ML estimates for materials that may not exist (not first-principles results):

| Crystal | Symmetry | System | Theory | Remark | Result |
|---|---|---|---|---|---|
| trigonal BrClFe2O4Pb2 | P31m, no. 157 | - | ML-DFT (r2SCAN) | - | hole mass 2.11 m_e |
| HfC on InAs(001) | - | - | ML-DFT (r2SCAN) | - | interface energy 0.83 J/m² |
| a-Ga0.59Zn0.38Sn0.03O1.33 | - | - | ML-r²SCAN+rVV10 | a learned potential made the glass | formation energy -1.85 eV/atom |
| orthorhombic HfS3Sr | Pnma, no. 62 | S-site F (F_{S}) | ML-hybrid DFT (HSE06) | further charges may be stable | transition level above valence band (+1/0) 2.31 eV |
| orthorhombic BaSi2Sm | Cmcm, no. 63 | - | ML-DFT (r2SCAN) | - | bulk modulus 53 GPa |
| cubic Mg16Ru7Zr6 | Fm-3m, no. 225 | neutral Ru vacancy (V_{Ru}), under ruthenium-rich conditions | ML-DFT (r2SCAN) | - | defect formation energy 1.27 eV |
| scandium trialuminide (111)/sodium chloride (001) (rock salt type) interface | - | - | ML-r²SCAN+rVV10 with HSE06 band edges | - | electron barrier 2.80 eV |
| monoclinic MgBr2·6H2O | C2/m, no. 12 | - | ML-r²SCAN+rVV10 | - | mean electron mass 0.42 m_e |